Estimated by a model fitted to DFT

[ML-estimated r2SCAN+rVV10] Pnma GeS(100) on P-421m AgYTe2(101): ideal work of separation (W_sep) = 0.31 J/m2